Surrogate-model predictions

compound  method  remark  work of separation W_sep [J m⁻²]
monoclinic As2Se3(010) grown on cubic Mg2Sn(111)  ML-predicted r²SCAN+rVV10  -  0.57
cubic PrCd(100) grown on cubic Mo(111)  ML-predicted r²SCAN+rVV10  -  3.44
tetragonal LaSF(001) grown on cubic YNiBi(100)  ML-predicted r²SCAN+rVV10  -  1.15
cubic ErMg(110) grown on tetragonal NbGa3(001)  ML-predicted r²SCAN+rVV10  -  2.86
orthorhombic LaRh(001) grown on tetragonal BaO2(001)  ML-predicted r²SCAN+rVV10  this method failed a lab check: work of separation  2.41
cubic SmRh(100) grown on tetragonal Y2Ge2O7(001)  ML-predicted r²SCAN+rVV10  this method failed a lab check: work of separation  2.05
hexagonal La(0001) grown on orthorhombic IrGe(101)  ML-predicted r²SCAN+rVV10  -  3.38
hexagonal WSe2(0001) grown on orthorhombic BaBr2(001)  ML-predicted r²SCAN+rVV10  -  0.28
rhombohedral RbDyO2(0001) grown on cubic Li2S(111)  ML-predicted r²SCAN+rVV10  -  0.22
orthorhombic HfSi(001) grown on cubic LiI(110)  ML-predicted r²SCAN+rVV10  this method failed a lab check: work of separation  0.5
orthorhombic NiB(010) grown on orthorhombic Cu3Al(001)  ML-predicted r²SCAN+rVV10  -  2.75
C2/m BaBiO3(111) on F-43m AlSb(110)  ML-predicted r²SCAN+rVV10  -  2.35